Surrogate-model predictions

[ML-estimated HSE06] β-Ga2O3 (space group C2/m), Al_Ga-Te_O pair (remark: shallow levels aren't counted): transition level below conduction band (+4/+2) = 3.27 eV